Surrogate-model predictions

estimated HSE06 predicts that P occupying one C site in the first coordination shell of interstitial K in diamond has a binding energy of the pair in charge state +2 of -1.4 eV.
ML-predicted HSE06 gives the Li_In-O_i pair in bixbyite In2O3 (Ia-3) a binding energy for Li_In(-1) + O_i(+1) → Li_In–O_i(0) of 2.43 eV.
ML-estimated HSE06 hybrid DFT predicts that titanium at the germanium position paired with a vanadium interstitial in α-quartz GeO2 (P3121, no. 152) has a pairing energy for neutral defects (positive means attraction) of 0.45 eV.
estimated HSE06 gives nitrogen replacing an oxygen atom next to an extra, interstitial sodium atom in cubic Sc2O3 (Ia-3) a binding energy (positive if they attract) (N_O(+1) + Na_i(+1) → N_O–Na_i(+2)) of -0.11 eV.
ML-predicted HSE06 gives C on N's site next to interstitial K in h-BN a binding energy (positive if they attract) (between neutral defects) of 4.49 eV.
ML-predicted HSE06 gives a nearest-neighbor pair of a Ni interstitial and a P atom occupying a Si site in 3C-SiC a binding energy (positive if they attract) (P_Si(+1) + Ni_i(+1) → P_Si–Ni_i(+2)) of -0.53 eV.
ML-estimated HSE06 predicts that N occupying one O site as a nearest neighbour of Ga on the Al sublattice in α-Al2O3 (R-3c) has a binding energy, neutral complex from neutral partners of 0.15 eV.
estimated HSE06 gives the first-neighbour pair formed by a single Zn atom replacing Zr and the Cl_O substitutional defect in monoclinic ZrO2 a binding energy associated with Cl_O(+3) + Zn_Zr(+1) → Cl_O–Zn_Zr(+4) of 1.71 eV.
ML-predicted HSE06 hybrid DFT predicts that In on Ga's site next to interstitial vanadium (V, which isn't a vacancy) in wurtzite GaN (P63mc) has a binding energy Eb ((In_Ga–vanadium_i)^{2+} from In_Ga^{0} + vanadium_i^{2+}, positive if bound) of 0.1 eV.
ML-HSE06 predicts that a nearest-neighbor pair of copper replacing a beryllium atom and boron at a beryllium site in wurtzite BeO (P63mc) has a pair binding energy for a Fermi level at the conduction band's bottom of -1.67 eV.
ML-HSE06 predicts that one N atom in place of a host O atom in the first coordination shell of an extra C atom between lattice sites in litharge-type SnO has a complex binding energy with E_F at mid-gap of 1.45 eV.
estimated HSE06 gives W at a Hf site paired with an O_i interstitial in polar orthorhombic HfO2 a binding energy (attraction positive) for W_Hf(-3) + O_i(-2) → W_Hf–O_i(-5) of -0.22 eV.
surrogate HSE06 gives a nearest-neighbor pair of interstitial Na and substitutional Fe on the Si sublattice in alpha-quartz SiO2 (P3221) a complex binding energy, Fe_Si(-1) + Na_i(-1) → Fe_Si–Na_i(-2) of 0.2 eV.
ML-HSE06 predicts that chlorine replacing an oxygen atom paired with sulfur at an oxygen site in rutile SnO2 (P42/mnm) has a E_B (neutral) of 0.24 eV.
ML-HSE06 predicts that a nearest-neighbor pair of a Ca_Al substitution and an As_N substitution in wurtzite AlN has a binding energy (positive if they attract) (between neutral defects) of 1.04 eV.
ML-HSE06 predicts that Be on Ga's site next to interstitial Cu in zinc-blende GaAs (F-43m) has a binding energy for all-neutral constituents of 1.88 eV.
ML-predicted HSE06 predicts that a nearest-neighbor pair of zinc replacing a gallium atom and a Nb_Ga substitution in beta-Ga2O3 (C2/m) has an energy lowering upon pairing, Nb_Ga(+2) + Zn_Ga(0) → Nb_Ga–Zn_Ga(+2) of 0.35 eV.
ML-estimated HSE06 gives the Se_F-K_i complex in CaF2 (Fm-3m) a complex binding energy for total charge -2 of 0.36 eV.
estimated HSE06 predicts that a complex of the As_Si substitutional defect and interstitial Cr at nearest-neighbour separation in c-Si has a pair binding energy (As_Si(+1) + Cr_i(+1) → As_Si–Cr_i(+2)) of -0.41 eV.
ML-HSE06 predicts that Sc on Ga's site next to Si on Zn's site in crystalline InGaZnO4, with Ga and Zn ordered in rows has an equilibrium binding energy at the conduction band's bottom of 0.1 eV.
ML-predicted HSE06 predicts that a complex of interstitial Fe and an extra Cu atom between lattice sites at nearest-neighbour separation in hafnon, HfSiO4 has a binding energy (positive if they attract) (Cu_i(+2) + Fe_i(+3) → Cu_i–Fe_i(+5)) of -1.57 eV.
surrogate HSE06 gives Sr at a Zn site paired with a Ta atom occupying a Zn site in wurtzite ZnO a binding energy for Sr_Zn(0) + Ta_Zn(+3) → Sr_Zn–Ta_Zn(+3) of 0.14 eV.
surrogate HSE06 predicts that the Li-on-Y substitution and substitutional Zr on the Y site side by side in bixbyite Y2O3 has a binding energy (attraction positive) for Li_Y(-2) + Zr_Y(+1) → Li_Y–Zr_Y(-1) of 0.71 eV.
estimated HSE06 predicts that the N_S substitutional defect and the Si_Mo substitutional defect on neighbouring sites in 2H-MoS2 (P63/mmc) has a binding energy (positive if they attract) (Fermi level at mid-gap) of -0.07 eV.